These calculated values have been blurred a little, so none is exact

silicon, Sn on the Si site beside N replacing a Si atom by approximate HSE06 → energy gain upon N_Si(-1) + Sn_Si(0) → N_Si–Sn_Si(-1) 0.32 eV
polar orthorhombic HfO2, Al_Hf-V_O pair by approximate HSE06 → E(+1/0) − E_VBM 3.79 eV
wurtzite GaN, single Ca atom replacing Ga with substitutional Al on the Ga site as its nearest neighbour by approximate HSE06 → reaction energy gain for Al_Ga(0) + Ca_Ga(0) → Al_Ga–Ca_Ga(0) 0.64 eV
h-BN (space group P63/mmc), N vacancy with the B vacancy as its nearest neighbour by approximate HSE06 (remark: the host may rearrange around v_B–v_N(-2); v_B can rearrange into a lower defect) → stabilization energy of the pair in v_B(-2) + v_N(0) → v_B–v_N(-2) 5.58 eV
alpha-quartz SiO2 (space group P3221), substitutional aluminum on the silicon sublattice by approximate HSE06 → ε(0/-1) − E_V 1.44 eV
bixbyite Y2O3, Ge_Y substitution beside an Al_Y substitution by approximate HSE06 → ε(+2/+1) − E_V 1.02 eV
La2O3, Fe_La–V_La complex, q = -3, hexagonal, unpaired electrons: 5 by approximate HSE06 → migration barrier (within the (0 0 1) plane) 1.35 eV
4H-SiC, single C vacancy and a vacant Si site side by side by approximate HSE06 (remark: v_Si can rearrange into a lower defect) → E_B (neutral) 3.94 eV
diamond, nearest-neighbour configuration of one C atom in an interstitial position and Sn occupying one C site by approximate HSE06 (remark: Sn_C–C_i(-1) may not be converged; Sn_C–C_i(-2) may not be converged) → ε(-1/-2) referenced to the valence band edge 4.81 eV
zinc-blende ZnSe, substitutional Li on the Zn site with a vacancy on the Zn sublattice as its nearest neighbour by approximate HSE06 (remark: Li_Zn–v_Zn can rearrange into a lower defect) → transition level above valence band (-2/-3) 1.82 eV
rutile SnO2 (space group P42/mnm), O monovacancy as a nearest neighbour of the Ta-on-Sn substitution by approximate HSE06 → binding energy (Fermi level at the valence band's top) -1.08 eV
α-Al2O3 (space group R-3c), O_i defect next to Ga on the Al sublattice by approximate HSE06 → binding energy (positive if they attract) (Ga_Al(0) + O_i(+1) → Ga_Al–O_i(+1)) -0.01 eV
InGaZnO4 (space group P2/m), O_i defect next to Sn occupying one In site, an ordered alloy by approximate HSE06 → binding energy (positive if they attract) (Sn_In(+1) + O_i(+1) → Sn_In–O_i(+2)) -0.26 eV
rutile TiO2, vacancy of O next to a vacancy of Ti by approximate HSE06 (remark: sensitive to the host's soft mode; the host may rearrange around v_O–v_Ti(+2); a lower state of v_O–v_Ti(+2) may be missing; the host may rearrange around v_O–v_Ti(+1)) → +2/+1 level relative to the VBM 0 eV
beta-Si3N4 (space group P63/m), 1NN complex of the H_i defect with Ti substituting for Si by approximate HSE06 → binding energy (positive if they attract) (between neutral defects) 1.36 eV
litharge-type SnO, Ge_i in the 0 charge state by approximate r2SCAN → migration barrier (within the (0 0 1) plane) 0.53 eV
zinc-blende BAs, complex of an As_B substitution and As substituting for B by approximate HSE06 → ε(+1/0) referenced to the valence band edge 1.51 eV
bulk 2H-WS2, C on S's site next to a vacancy of S by approximate HSE06 → energy of the 0/-1 transition above the valence band top 0.94 eV
beta-Ga2O3 (space group C2/m), C_O-Ca_Ga pair by approximate HSE06 (remark: the host may rearrange around C_O–Ca_Ga(+3); C_O–Ca_Ga(+3) may not be converged; C_O(+5) may not be converged) → binding energy for E_F pinned at the host's own trapped hole's level 0.31 eV
bcc W, N interstitial by approximate r2SCAN → migration enthalpy (in all three dimensions) 0.62 eV
Ir (space group Fm-3m), Al_Ir bound to a nearest-neighbour Ir vacancy, fcc by approximate r2SCAN → migration enthalpy (in all three dimensions) 3.02 eV
HfZrO4 (space group Pc), single Sr atom replacing Hf paired with a single W atom replacing Hf at nearest-neighbour distance, an ordered alloy by approximate HSE06 (remark: some electrons of Sr_Hf–W_Hf(-5) may be the host's own; Sr_Hf–W_Hf(-5) may not be converged; some electrons of Sr_Hf–W_Hf(-6) may be the host's own; Sr_Hf–W_Hf(-6) may not be converged) → E(-5/-6) − E_VBM 5.66 eV
rutile GeO2, Si_Ge substitution paired with Si substituting for Ge by approximate HSE06 → complex binding energy, Si_Ge(0) + Si_Ge(0) → Si_Ge–Si_Ge(0) 0.22 eV
wurtzite AlN, Ca replacing an Al atom beside Ca replacing an Al atom by approximate HSE06 → neutral binding energy 0.36 eV